Rough figures, taken from calculations and perturbed at random

4H-SiC [P63mc], Sc on Si's site next to interstitial O by approximate HSE06 -> pair binding energy (> 0 is attractive) for EF at midgap 0.67 eV
HfO2 [Pca21], Y on Hf's site next to Zr on Hf's site by approximate HSE06 (remark: the host may rearrange around Y_Hf(+1)) -> pair binding energy (> 0 is attractive) for Y(Hf)• + Zr(Hf)× ⇌ (Y(Hf)–Zr(Hf))• 0.17 eV